Estimates for ideal, clean interfaces

According to surrogate r2SCAN+rVV10, the V$_3$Ge(100) (Pm$\bar{3}$n)/SrTl(111) (Pm$\bar{3}$m) interface has a separation work of 2 J/m^2.

At the surrogate r2SCAN+rVV10 level, P42/nmc HfO2(001) on P2/c MgWO4(010) shows a separation work of 0.9 J/m^2.

According to surrogate r2SCAN+rVV10, the SiO$_2$(01$\bar{1}$1) (P3$_2$21)/KF(100) (Fm$\bar{3}$m) interface has a separation work of 0.4 J/m^2.

According to surrogate r2SCAN+rVV10, the Os(10$\bar{1}$1) (P6$_3$/mmc)/SrMg(111) (Pm$\bar{3}$m) interface has a separation work of 3.1 J/m^2.

According to surrogate r2SCAN+rVV10, the Ni$_2$Si(101) (Pnma)/WC(10$\bar{1}$1) (P$\bar{6}$m2) interface has a separation work of 4.4 J/m^2.

According to surrogate r2SCAN+rVV10, the ZrTe$_2$(0001) (P$\bar{3}$m1)/TaBO$_4$(110) (I4$_1$/amd) interface (remark: this method failed a lab check: work of separation) has a separation work of 0.2 J/m^2.

According to surrogate r2SCAN+rVV10, the TiN(100) (Fm$\bar{3}$m)/CaZnF$_4$(112) (I4$_1$/a) interface (remark: this method failed a lab check: work of separation) has a separation work of 1.1 J/m^2.

According to surrogate r2SCAN+rVV10, the BiTi$_8$O$_7$(010) (Cmmm)/YCu$_5$(10$\bar{1}$0) (P6/mmm) interface has a separation work of 1.9 J/m^2.

At the surrogate r2SCAN+rVV10 level, the WB(001) (I4$_1$/amd)/Y$_2$Ge$_2$O$_7$(001) (P4$_3$2$_1$2) interface (remark: this method failed a lab check: work of separation) shows a separation work of 1.3 J/m^2.

According to surrogate r2SCAN+rVV10, the Pb(100) (Fm$\bar{3}$m)/Hf$_2$Te(001) (C2/m) interface has a separation work of 0.9 J/m^2.

At the surrogate r2SCAN+rVV10 level, P63/m Nb3S4(10-10) on Pnma CuSbS2(001) (remark: this method failed a lab check: work of separation) shows a separation work of 1.2 J/m^2.

According to surrogate r2SCAN+rVV10, the KAs(001) (P2$_1$2$_1$2$_1$)/PbClF(001) (P4/nmm) interface has a separation work of 0.3 J/m^2.

According to surrogate r2SCAN+rVV10, the Sb(0001) (R$\bar{3}$m)/Pt$_3$Ge(101) (I4/mcm) interface has a separation work of 1.4 J/m^2.

At the surrogate r2SCAN+rVV10 level, P4/nmm BaHfN2(001) on F-43m GaSb(100) shows a separation work of 1.3 J/m^2.

At the surrogate r2SCAN+rVV10 level, Pm-3m SrHg(100) on Pa-3 SrN2O6(100) (remark: this method failed a lab check: work of separation) shows a separation work of 3.2 J/m^2.

According to surrogate r2SCAN+rVV10, the Nb$_3$Ge(110) (Pm$\bar{3}$n)/Ge(110) (Fd$\bar{3}$m) interface (remark: this method failed a lab check: work of separation) has a separation work of 3.7 J/m^2.